Rough figures, taken from calculations and perturbed at random.

The approximate HSE06 number for the solute partitioning energy from silicon into Si$_{0.75}$Ge$_{0.25}$ of Si$_{0.75}$Ge$_{0.25}$ on (001) Si with Mg substitution for either Ge or Si at the interface (impurity sheet density 1.69×10¹⁴ cm⁻²) (remark: the alloy is an ordered stand-in) is about -0.35 eV.
Q: What is the approximate HSE06 solute partitioning energy from silicon into Si$_{0.5}$Ge$_{0.5}$ for Si$_{0.5}$Ge$_{0.5}$ on (001) Si with Pb substitution for either Ge or Si at the interface (impurity sheet density 1.69×10¹⁴ cm⁻²) (remark: the alloy is an ordered stand-in)? A: -0.13 eV.
According to approximate r²SCAN, the partitioning energy (bulk Ge minus bulk Si) for a substitutional C impurity (Ge or Si site) at the Ge-on-Si(110) interface (impurity sheet density 1.59×10¹⁴ cm⁻²) equals about 0.24 eV.
What does approximate HSE06 give for the solute partitioning energy from silicon into Si$_{0.75}$Ge$_{0.25}$ of Tl in place of Ge or Si at the interface of Si0.75Ge0.25 on Si(110) (1.19×10¹⁴ per cm²) (remark: the alloy is an ordered stand-in)? about -0.16 eV.
For the partitioning energy (bulk AlAs minus bulk GaAs) of H as an interstitial at the interface of AlAs on GaAs(001) (1.56×10¹⁴ per cm²) (remark: a nearly equal site gives another shift), approximate r²SCAN yields -0.10 eV.
The approximate r²SCAN value of the solute partitioning energy from silicon into Si$_{0.75}$Ge$_{0.25}$ for Si$_{0.75}$Ge$_{0.25}$ on (001) Si with Te substitution for either Ge or Si at the interface (impurity sheet density 1.69×10¹⁴ cm⁻²) (remark: the alloy is an ordered stand-in) is 0.03 eV.
Here the partitioning energy (bulk Al$_{0.5}$Ga$_{0.5}$As minus bulk GaAs) for P in place of As at the interface of Al0.5Ga0.5As on GaAs(001) (1.56×10¹⁴ per cm²) is given by approximate HSE06 as about -0.1 eV.
Q: What is the approximate HSE06 partitioning energy (bulk In$_{0.25}$Ga$_{0.75}$N minus bulk GaN) for In$_{0.25}$Ga$_{0.75}$N on GaN(0001) with H incorporated interstitially at the interface (impurity sheet density 2.85×10¹⁴ cm⁻²)? A: about -0.6 eV.
The approximate r²SCAN functional places the partitioning energy (bulk Ge minus bulk Si) for In in place of Ge or Si at the interface of Ge on Si(001) (1.69×10¹⁴ per cm²) at about -0.65 eV.
Density functional theory with approximate HSE06 puts the partitioning energy (bulk AlAs minus bulk GaAs) for interfacial Mg occupying Al or Ga lattice sites in the AlAs/GaAs(001) heterostructure (impurity sheet density 1.56×10¹⁴ cm⁻²) at about 0.02 eV.
